Approximate values from a learned model for possibly hypothetical materials (not calculations):

an ML model of a learned potential run on amorphous Si80Ti11Ta9 oxynitride with 39% N finished: specific mass = 3.3 g/cc
an ML model of a learned potential run on a-Ge₀.₁₂Si₀.₁₉Sb₀.₃₂Te₀.₂₅S₀.₁₂ finished: specific mass = 4.7 g/cc
an ML model of a learned potential run on a-Ga₀.₃₄Si₀.₁₈Sb₀.₁₅S₀.₃₃ finished: specific mass = 3.9 g/cc
an ML model of a learned potential run on a-Ga₀.₃₇Ge₀.₁₅Sb₀.₄₈ finished: specific mass = 5.3 g/cc
an ML model of a learned potential run on a-Al₀.₅₉La₀.₂₆Ge₀.₁₅O₁.₅₈ finished: specific mass = 4.1 g/cc
an ML model of a learned potential run on amorphous silicon aluminum tantalum oxynitride (Al/(Si+Al+Ta) = 0.15, Ta/(Si+Al+Ta) = 0.09, N/(N+O) = 0.24) finished: specific mass = 3.1 g/cc
an ML model of a learned potential run on a-Si₀.₈₄Sr₀.₁Mg₀.₀₆O₁.₈₄ finished: specific mass = 2.5 g/cc
an ML model of a learned potential run on amorphous silicon tantalum magnesium oxynitride (Ta/(Si+Ta+Mg) = 0.09, Mg/(Si+Ta+Mg) = 0.03, N/(N+O) = 0.39) finished: specific mass = 3.2 g/cc
an ML model of a learned potential run on amorphous silicon strontium oxynitride (Sr/(Si+Sr) = 0.45, N/(N+O) = 0.4) finished: specific mass = 3.7 g/cc
an ML model of a learned potential run on a-Ge₀.₃₈As₀.₂Te₀.₀₆Se₀.₃₆ finished: specific mass = 4.7 g/cc
an ML model of a learned potential run on amorphous Ta59Se41 oxynitride with 20% N finished: specific mass = 5.7 g/cc
an ML model of a learned potential run on a-Ga₀.₂₁Te₀.₂₆Se₀.₂₉S₀.₂₄ finished: specific mass = 4.5 g/cc
an ML model of a learned potential run on amorphous lanthanum silicon aluminum oxynitride (Si/(La+Si+Al) = 0.43, Al/(La+Si+Al) = 0.04, N/(N+O) = 0.36) finished: specific mass = 5.0 g/cc
an ML model of a learned potential run on amorphous Ge41Ga18Sb10S31 finished: specific mass = 4.3 g/cc
an ML model of a learned potential run on amorphous silicon yttrium scandium oxynitride (Y/(Si+Y+Sc) = 0.31, Sc/(Si+Y+Sc) = 0.07, N/(N+O) = 0.3) finished: specific mass = 3.6 g/cc
an ML model of a learned potential run on amorphous As34Si16Se34Te16 finished: specific mass = 4.0 g/cc
an ML model of a learned potential run on amorphous Si46La21Al21Ti12 oxide finished: specific mass = 3.4 g/cc
an ML model of a learned potential run on a-Si₀.₉₆Sc₀.₀₄O₁.₉₈ finished: specific mass = 2.2 g/cc
an ML model of a learned potential run on amorphous Si71Sb29 oxynitride with 7% N finished: specific mass = 3.1 g/cc
an ML model of a learned potential run on amorphous As61Se39 finished: specific mass = 4.3 g/cc
an ML model of a learned potential run on amorphous As22Te32Ge46 finished: specific mass = 5.2 g/cc
an ML model of a learned potential run on amorphous Al61Sc27Sb12 oxide finished: specific mass = 3.5 g/cc
an ML model of a learned potential run on a-Si₀.₆₃Sc₀.₃₇O₁.₈₁ finished: specific mass = 2.7 g/cc
an ML model of a learned potential run on a-Ge₀.₀₉As₀.₃₆Te₀.₂₆Se₀.₂₉ finished: specific mass = 4.7 g/cc